Approximate values: calculated results with some random noise added.

System: B on Mg's site next to Sc on Mg's site in MgO (Fm-3m); functional: approximate DFT-HSE06; E_bind for neutral defects (> 0 is attractive): about 1.58 eV.
For the H_i–B_Si complex in alpha-quartz SiO2 (P3221), approximate DFT-HSE06 gives the E_bind for neutral defects (> 0 is attractive) as about 6.1 eV.
Checked the approximate DFT-HSE06 E_bind for neutral defects (> 0 is attractive) for the Ti_Hf–La_Zr complex in ordered Hf0.5Zr0.5O2 (Pc, alloy in an ordered configuration) and got 0.41 eV.
Modelling C on O's site next to In on Hf's site in monoclinic HfO2 (P21/c) with approximate DFT-HSE06, one finds that the E_bind for neutral defects (> 0 is attractive) is about 3.4 eV.
